Ge2 Se1 Te1 (space group Cmc21, #36) | ML-r2SCAN+rVV10 | shear modulus 17 GPa
Al1 Ca1 Gd2 Mg1 N1 O11 Sn3 (space group F222, #22) | ML-r2SCAN meta-GGA | shear modulus 89 GPa
Cu1 Fe1 O5 Sr1 Y1 (space group P4mm, #99) | ML-r2SCAN+U | shear modulus 67 GPa
Bi1 In2 Se3 (space group Immm, #71) | ML-r2SCAN meta-GGA | shear modulus 17 GPa
Al2 Zr3 (space group P4/mbm, #127) | ML-r2SCAN meta-GGA | shear modulus 68 GPa
Cu1 Mg4 Pt2 (space group R-3m, #166) | ML-r2SCAN meta-GGA | shear modulus 35 GPa
Ag3 In1 La3 (space group C2/m, #12) | ML-r2SCAN meta-GGA | shear modulus 14 GPa
Bi2 O5 Ti1 (space group P4mm, #99) | ML-r2SCAN meta-GGA | shear modulus 39 GPa
B2 Be3 P1 (space group Pnma, #62) | ML-r2SCAN meta-GGA | shear modulus 118 GPa
Be1 Te2 Zn1 (space group Pna21, #33) | ML-r2SCAN+rVV10 | shear modulus 32 GPa
C5 Ca1 Fe2 La1 O15 (space group P1, #1) | ML-r2SCAN meta-GGA | shear modulus 30 GPa
Co10 Sc1 Zr1 (space group Pmmm, #47) | ML-r2SCAN meta-GGA | shear modulus 64 GPa